Machine-learning estimates, not calculations

At the ML-estimated r2SCAN+rVV10 level, AlInAs2 (100) [zincblende (110)] with a TiPtGe (100) overlayer shows a work of separation of 1.71 J/m². According to ML-estimated r2SCAN+rVV10, Fm-3m ZrO2(110) on P63mc ZnO(11-20) has a work of separation of 1.62 J/m². According to ML-estimated r2SCAN+rVV10, CeO2 (111) with a trigonal Pr2O3 (01-11) overlayer has a work of separation of 1.65 J/m². According to ML-estimated r2SCAN+rVV10, the Sr (001)–polar orthorhombic hafnia-structured ZrO2 (210) interface (remark: this method failed a lab check: a work of adhesion's change between two substrates) has a work of separation of 1.33 J/m². According to ML-estimated r2SCAN+rVV10, FePt (101) with a Ta2N (11-2-1) overlayer has a work of separation of 4.03 J/m². At the ML-estimated r2SCAN+rVV10 level, Sr4P2O (101) with a Hf (10-10) overlayer (remark: this method failed a lab check: work of separation) shows a work of separation of 1.55 J/m². According to ML-estimated r2SCAN+rVV10, I41/amd TaBO4(100) on I-42d CuAlSe2(101) has a work of separation of 0.66 J/m². At the ML-estimated r2SCAN+rVV10 level, CoSn2 (101) with a CoPt (100) overlayer shows a work of separation of 2.97 J/m². According to ML-estimated r2SCAN+rVV10, P4/mmm CoPt(101) on Fm-3m NiSi2(111) has a work of separation of 3.39 J/m². At the ML-estimated r2SCAN+rVV10 level, ThNi2 (0001) with a TaAs2 (20-1) overlayer shows a work of separation of 3.29 J/m². At the ML-estimated r2SCAN+rVV10 level, CaNb2O6 (100) with a K3As (10-10) overlayer shows a work of separation of 1.1 J/m². According to ML-estimated r2SCAN+rVV10, LaZn5 (0001) with a Ni3Si (111) overlayer has a work of separation of 3.15 J/m².